Estimates, from a fitted model

For each compound: ML-estimated lattice part of the thermal conductivity [W/(m K)]; ML-estimated volume per atom [Å³/atom]
TiPtP: 5.8 14.38
Eu0.94Mn0.24Fe3.76Sb12.07 (space group Im-3): 1.52 22.7
CuCrZnSe3: 2.30 19.81
Cu0.04Ag0.96InTe2: 1.29 32.7
LuOI0.97Br0.03: 3.49 23.1
S4Nb2Se2Pt: 8.3 19.68
ErIn2Te: 1.83 26.7
RbYb2Ag7Te4S3: 0.428 25.1